The numbers that follow are not calculations or measurements: all are machine-learned estimates of what the specified method would give. Some random noise has been added.

If surrogate HSE06 is used for a single Hf interstitial and Se at a site normally held by Si on neighbouring sites in SiGe, ordered as zinc blende (the real alloy is random), the resulting binding energy (energy released when two neutral defects form a neutral pair) is 1.1 eV.
Here the pair binding energy (neutral charge states, negative if unbound) for a single Hf interstitial directly beside substitutional Zn in germanium is given by surrogate HSE06 as 1.97 eV.
The predicted defect binding energy (pair and separate parts all uncharged, positive means bound) for interstitial Mn directly beside Ru substituting for Ge in SiGe, ordered as zinc blende (the real alloy is random), using surrogate HSE06, is 2.17 eV.
Here the total binding energy (neutral cluster relative to all its separate neutral parts, positive if bound) for a vacancy with two Be and two Mg on neighbouring lattice sites in Si (Fd-3m) is given by surrogate HSE06 as 5.5 eV.
Entry for one Fe atom in place of a host Si atom paired with the Co-on-Ge substitution at nearest-neighbour distance in SiGe, ordered as zinc blende (the real alloy is random): surrogate HSE06 pair binding strength (energy by which the neutral pair lies below its separate neutral constituents) = 1.0 eV.
Evaluating the defect-pair binding energy for Cr substituting for Ge next to a vacant Si site in SiGe, ordered as zinc blende (the real alloy is random) (remark: all defects neutral) with surrogate HSE06 gives 1.77 eV.
Modelling a substitutional Ni atom and one O atom in an interstitial position on neighbouring sites in Si with surrogate HSE06, one finds that the pair binding energy (neutral charge states, negative if unbound) is 0.2 eV.
Surrogate HSE06 | the defect in germanium made by adding vanadium at an interstitial site to a vacancy with one Zn on neighbouring lattice sites | trap binding energy (last interstitial only, all species neutral, positive if trapped) | about 2.9 eV
The defect-pair binding energy (all species neutral, positive for attraction) that surrogate HSE06 assigns to Mn occupying one Si site directly beside an extra S atom between lattice sites in SiGe (F-43m) is 1.5 eV.
Within surrogate HSE06, the binding energy (neutral pair relative to its separate neutral parts, positive if bound) for a complex of Ru at a site normally held by Ge and the Ni_i defect at nearest-neighbour separation in germanium comes to about 1.5 eV.
The pairing energy (isolated neutral defects minus neutral pair, positive if bound) that surrogate HSE06 assigns to the Au-on-Si substitution as a nearest neighbour of Bi occupying one Si site in silicon is 1.5 eV.
With surrogate HSE06, the neutral-state binding energy for the nearest-neighbour pair of the Cl interstitial and the Hf_Ge substitutional defect in Ge is 1.23 eV.
The entry for one S atom in place of a host Si atom and the Ga_Ge substitutional defect in adjacent positions in the SiGe lattice records the surrogate HSE06 pair binding energy (neutral charge states, negative if unbound) as about 1.99 eV.
